Sr(111)/BaO(001) interface by ML-r²SCAN+rVV10 (remark: this method failed a lab check) -> work of separation 0.52 J m-2